Estimates from a network trained on simulations for real and hypothetical materials.

ML-r2SCAN+rVV10 run on Mg (0001)/1L SnO contact finished: unrelaxed interfacial cleavage energy = 0.30 J/m2